Estimates, from a fitted model

For each compound: ML-estimated refraction index; ML-estimated volume per atom [Å³/atom]
LaGd₀.₉₄Sm₀.₀₆O₃ 2.06 15.65
Sr₅SiBr₆O₄ 1.79 23.9
MnI3F 2.64 32.3
CaEuClO2 1.91 17.57
Tm₂Zr₂O₇ [Fd-3m, cubic] 2.03 12.87
(NH₄)₂SnF₆ 1.44 8.80
Al₂Fe₃Ge₃O₁₂ 1.92 10.03
PO₂F 1.44 14.11
Ta3Ga7O18 2.05 10.94
LiGdSiO₄ [R-3, rhombohedral] 1.76 11.55
La3Fe5O12 [Ia-3d] 2.22 12.86
Ca₀.₉₈Sr₀.₀₂H₂ 1.96 12.27
CoSm₂(SSe)₂ 3.05 22.0
LuNi₀.₉₅Ag₀.₀₅Sb [F-43m, cubic] 4.43 20.1
Eu2CdO4 [P21/c] 2.14 14.81
(NH₄)₂CuF₄ 1.49 8.13
Zn0.97Mg0.0133Ba0.0007Fe0.01Ca0.006CO3 1.79 9.52
AgBe2F5 1.41 11.86
BeSe0.05O0.95 1.75 7.79
La₄FeSe₇ 2.88 26.0
Sr₀.₁₂Ca₂.₈₈Al₂Si₃O₁₂ 1.73 10.39
KTlF₂ 1.68 20.6
Al₂Si₃N₆ 2.07 10.42
Cs₂NbPO₆ [Pnma, orthorhombic] 1.74 18.50
(NH₄)₂PtF₆ 1.53 8.85
MnH₀.₃F₀.₇O₂ 2.24 10.29
CuClF 1.86 16.46
AgBi2Se3Br 4.13 26.7
Sr₃BiO₃Cl₃ 1.87 21.7
Li₀.₀₉₉Na₀.₈₉₁O₂Ti 2.11 10.65
SrAgInS₃ 2.47 23.0
ordered K₁.₅Li₁.₅GaF₆ 1.38 13.25